{"formula": "Li₄Be₃V₃O₁₂Cl", "sg": "No. 218", "case": "T = 300 K", "xc": "ML-r²SCAN", "four phonon percent of heat carrying phonons scattering": 6.2}
{"formula": "MoTaCa₂O₆", "sg": "No. 14", "case": "T = 300 K", "xc": "ML-r2SCAN+U", "four phonon percent of heat carrying phonons scattering": 7.9}
{"formula": "ordered NaInTe₀.₂₅SeS₀.₇₅", "sg": "No. 6", "case": "T = 300 K", "xc": "ML-r2SCAN+rVV10", "four phonon percent of heat carrying phonons scattering": 18.0}
{"formula": "Ca2Zr3TiSnMoN10", "sg": "P-1", "case": "at 300 K", "xc": "ML-r²SCAN", "four phonon percent of heat carrying phonons scattering": 9.1}